Values estimated by a neural network for real and hypothetical materials (not calculations):

Pd2B/β-Ga2O3(100) metal-semiconductor junction by ML-r2SCAN with HSE06 band edges (remark: this method failed a lab check) → electron barrier 0.6 eV
NbAu2 on c-BN(001) by ML-r2SCAN with HSE06 band edges (remark: this method failed a lab check) → electron barrier 3.1 eV
Ti3Cu4/Ge(110) metal-semiconductor junction by ML-r2SCAN with HSE06 band edges (remark: this method failed a lab check) → electron barrier 0.5 eV
La3In/AlGaN2(10-10) metal-semiconductor junction by ML-r2SCAN with HSE06 band edges (remark: this method failed a lab check) → electron barrier 1.8 eV